Estimates for ideal, clean interfaces

[ML-predicted r2SCAN+rVV10] Cmcm Zr3AlN(010) on Fd-3m LaRh2(110): work per unit area to separate the interface into two free surfaces = 4.07 J/m^2
[ML-predicted r2SCAN+rVV10] CaO₂H₂(0001) (P3̄m1) with a Ru₅Si₃(100) (Pbam) overlayer (remark: this method failed a lab check: work of separation): work per unit area to separate the interface into two free surfaces = 0.72 J/m^2
[ML-predicted r2SCAN+rVV10] ZnSe(110) (F4̄3m) with a PrB₆(111) (Pm3̄m) overlayer (remark: this method failed a lab check: work of separation): work per unit area to separate the interface into two free surfaces = 0.51 J/m^2
[ML-predicted r2SCAN+rVV10] PtGe₂(010) (Pnnm) with a ScGe(010) (Cmcm) overlayer: work per unit area to separate the interface into two free surfaces = 1.88 J/m^2
[ML-predicted r2SCAN+rVV10] Pm-3m LaMg(110) on Pm-3m ScPt(110): work per unit area to separate the interface into two free surfaces = 2.01 J/m^2
[ML-predicted r2SCAN+rVV10] Nb₃Sn(110) (Pm3̄n) with a LiZn(110) (Fd3̄m) overlayer: work per unit area to separate the interface into two free surfaces = 2.91 J/m^2
[ML-predicted r2SCAN+rVV10] LaMg₂(110) (Fd3̄m) with a HfB₂(101̄1) (P6/mmm) overlayer: work per unit area to separate the interface into two free surfaces = 2.8 J/m^2
[ML-predicted r2SCAN+rVV10] SrBi₂Ta₂O₉(100) (Cmc2₁) with a Ru₅Si₃(100) (Pbam) overlayer (remark: this method failed a lab check: work of separation): work per unit area to separate the interface into two free surfaces = 2.11 J/m^2
[ML-predicted r2SCAN+rVV10] Pm-3m BaSnO3(110) on I4/m Ba2CaWO6(110): work per unit area to separate the interface into two free surfaces = 1.08 J/m^2
[ML-predicted r2SCAN+rVV10] FePt(001) (P4/mmm) with a LuMg(110) (Pm3̄m) overlayer: work per unit area to separate the interface into two free surfaces = 3.98 J/m^2
[ML-predicted r2SCAN+rVV10] C2/m NbAs2(20-1) on Pm-3m TbHg(100): work per unit area to separate the interface into two free surfaces = 2.94 J/m^2
[ML-predicted r2SCAN+rVV10] CdSnAs₂(101) (I4̄2d) with a ScNiSb(110) (F4̄3m) overlayer: work per unit area to separate the interface into two free surfaces = 1.63 J/m^2